Machine-learning estimates, not calculations

P42/mnm SnO2(110) on Pm-3m SrTiO3(110)
functional: estimated r²SCAN+rVV10
work of separation: 1.2 J/m²

film of bcc Ta(110) on rock-salt MgO(100)
functional: estimated r²SCAN+rVV10
remark: this method failed a lab check: work of separation
work of separation: 0.9 J/m²